Estimates for ideal, clean interfaces

Crystal; Theory; Remark; Work of separation [J/m2]
P63/mmc Ti2InN(0001) on Fm-3m ZrO2(111); estimated r2SCAN+rVV10; this method failed a lab check: work of separation; 2.5
CuZn(110) on Zr-ended CaZrO3(010) (orthorhombic perovskite structure); estimated r2SCAN+rVV10; this method failed a lab check: a work of adhesion's change between two substrates; 1.1
Ag(110)/AlAs(100); estimated r2SCAN+rVV10; this method failed a lab check: work of separation; 1.5
P4/nmm PbClF(001) on P43212 Cu2S(101); estimated r2SCAN+rVV10; -; 0.4